## hexagonal Ta12Ti7SbC15N3 [P-62m, No. 189]
ML-r²SCAN results
bulk modulus: 283 GPa